Source of all values: a machine-learned model estimating the named method's output, not calculations or measurements. Some random noise has been added.

The short answer is that the ML-estimated HSE06 binding energy for the Zn_Ga substitutional defect next to a single Sn atom replacing Ga in GaP (F-43m) (remark: all defects neutral) is 2.04 eV.
The ML-estimated r2SCAN prediction for the bulk-to-interface transfer energy (dopant energy at the best interface site minus that in the semiconductor) of an extra Ni atom between lattice sites at the interface of Ge(001) with an overlayer of amorphous AlLaO3 (remark: an idealized interface; a learned potential made the glass) is -0.7 eV.
The dopant segregation energy (best interface site relative to the semiconductor interior, negative if the interface is preferred) obtained with ML-estimated r2SCAN for S on the Ge sublattice at the interface of Ge(110) with an overlayer of ZrNi2Ga (remark: an idealized interface) is about -3.6 eV.
Going by ML-estimated r2SCAN, the interface segregation energy for the Mg_Si substitutional defect at the interface between Lu and SiGe(110) (remark: an idealized interface) should be -2.1 eV.
ML-estimated HSE06 | a defect pair in Si (Fd-3m) with the Mn_Si substitutional defect next to the Cd_Si substitutional defect | neutral-pair binding energy (positive when the pair is more stable than its separate neutral parts) | about 0.6 eV
Going by ML-estimated r2SCAN, the minimum segregation energy (interface minus semiconductor interior, at the most favourable site) for one Sn atom in place of a host Si atom where RhSi meets Si(001) (remark: an idealized interface) should be -1.2 eV.
For the segregation energy (energy change on moving the dopant from inside the semiconductor to its most stable interface site) for an interstitial Fe atom at an interface site in the ZrSi/Si(110) stack (remark: an idealized interface), the ML-estimated r2SCAN value is about -2.9 eV.
Question: For Cu occupying one Si site in the first coordination shell of the Co_Si substitutional defect in SiGe, ordered as zinc blende (the real alloy is random), what is the binding energy (separated minus paired, all defects neutral) in ML-estimated HSE06? Answer: 0.67 eV.
Evaluating the interstitial-to-cluster binding energy for interstitial C attached to a complex of one vacancy and three Al on adjoining lattice sites in germanium (remark: all defects neutral) with ML-estimated HSE06 gives 6.0 eV.
